{"compound": "Cr3PdN", "space_group": "P-4m2", "system": "Cr and Pd on each other's sites, charge: 0", "method": "ML-r2SCAN meta-GGA", "close anti-site pair energy [eV]": 2.13}
{"compound": "Ru2VTa3", "space_group": "Cmmm", "method": "ML-r2SCAN meta-GGA", "elastic shear modulus [GPa]": 111}
{"compound": "Sc2Ba2O5", "space_group": "P4/mmm", "method": "ML-r2SCAN, with HSE06's ε∞", "static dielectric constant": 27.7}
{"compound": "In48Te16Se36 glass (at.%)", "method": "ML-r2SCAN+rVV10", "remark": "a learned potential made the glass", "dens. [g/cm^3]": 5.80}
{"compound": "Ge17P7Te76 glass (at.%)", "method": "ML-r2SCAN+rVV10", "remark": "a learned potential made the glass", "dens. [g/cm^3]": 5.35}
{"compound": "Fe2NiInN", "space_group": "P4/mmm", "system": "N migration by the vacancy mechanism, path: the easiest", "method": "ML-r2SCAN on a learned potential's paths", "migration energy barrier [eV]": 2.68}
{"compound": "magnesium dititanate (001) on top of barium chloride (001)", "method": "ML-r2SCAN+rVV10", "remark": "this method failed a lab check", "W_sep [J/m^2]": 0.64}
{"compound": "InAlAs (56.25% In)/InGaAs (81.25% In) heterostructure grown on InAs(001)", "method": "ML-HSE06 with spin–orbit coupling", "remark": "this method failed a lab check", "valence-band offset (In0.5625Al0.4375As minus In0.8125Ga0.1875As) [eV]": -0.14}
{"compound": "FeSb on amorphous HfSiO4", "method": "ML-r2SCAN meta-GGA", "remark": "a learned potential made the glass", "work of adhesion Wad for rigid separation [J/m^2]": 0.11}
{"compound": "Fe6PtRu", "space_group": "I4/mmm", "system": "(211) surface", "method": "ML-r2SCAN meta-GGA", "surface formation energy [J/m^2]": 2.50}
{"compound": "Al3PtRh2", "space_group": "P4/mmm", "method": "ML-r2SCAN meta-GGA", "plasma frequency [eV]": 5.34}
{"compound": "(210) TaRhSrBaO6 surface", "space_group": "F-43m", "method": "ML-r2SCAN meta-GGA", "ionization potential [eV]": 4.00}